Properties predicted by machine learning for known or invented materials (not simulated directly).

Calculations on the SiGe (68.75% Ge)/AlGaAs (62.5% Al) interface on GaAs(001) with ML-HSE06+SOC (remark: this method failed a lab check) yield a conduction-band offset (Al0.625Ga0.375As minus Si0.3125Ge0.6875) of 0.27 eV.

With ML-HSE06+SOC, we obtain for the SiGe (65.625% Ge)/SiGe (28.125% Ge) interface on Zn0.3125Cd0.6875Se(110) (remark: this method failed a lab check) a conduction-band offset (Si0.71875Ge0.28125 minus Si0.34375Ge0.65625) of -0.06 eV.